Surrogate-model predictions

At the ML-HSE06 level, the V_Hf-V_Zr complex in Hf0.5Zr0.5O2 in hafnia's polar orthorhombic form, with Hf and Zr in alternate (001) planes shows a binding energy (positive if they attract) (v_Hf(-1) + v_Zr(-1) → v_Hf–v_Zr(-2)) of 1.39 eV.
At the estimated hybrid DFT (HSE06) level, an interstitial vanadium atom complexed with a germanium-on-silicon substitution in 4H-silicon carbide shows an E_b (positive = bound) for Ge_Si⁰ + vanadiumᵢ¹⁺ ⇌ (Ge_Si-vanadiumᵢ)¹⁺ of 0.03 eV.
According to surrogate HSE06, substitutional S on the O site in the first coordination shell of the C_O substitutional defect in α-Al2O3 has a charge-conserving binding energy for C_O(+3) + S_O(0) → C_O–S_O(+3) of 1.52 eV.
At the ML-HSE06 level, Br on O's site next to Si on Hf's site in monoclinic HfO2 (space group P21/c) shows an association energy for Br_O(+3) + Si_Hf(0) → Br_O–Si_Hf(+3) of 1.76 eV.
According to estimated HSE06, the first-neighbour pair formed by a single Y atom replacing Ga and substitutional C on the N site in hexagonal GaN has a binding energy evaluated at the conduction band's bottom of -0.43 eV.
At the ML-HSE06 level, a vacancy on the Ga sublattice as a nearest neighbour of a single Ga vacancy in β-Ga2O3 shows a binding energy of the complex formed via v_Ga(-3) + v_Ga(-2) → v_Ga–v_Ga(-5) of -0.99 eV.
At the ML-estimated HSE06 level, one Hf atom in place of a host Si atom and Ag substituting for Si on neighbouring sites in α-quartz SiO2 shows a binding energy with the Fermi level at mid-gap of 0.42 eV.